Surrogate-model predictions

SiC [F-43m], vacancy-assisted Bi on Si sites (with V_Si) in charge state +1, 3C | ML-estimated r2SCAN | migration barrier: 6.44 eV
HfO2 [Pca21], tellurium replacing an oxygen atom beside lutetium substituting for hafnium | estimated HSE06 | charge-neutral pair binding energy: 1.65 eV